# A fitted model's guesses for materials that may not exist

Ni₃AgCo₈ (No. 148) by ML-DFT-r2SCAN → ε2^inter(2 eV) 19.8
YRu₂Al₁₀ (No. 63) by ML-DFT-r2SCAN → ε2^inter(1 eV) 30.7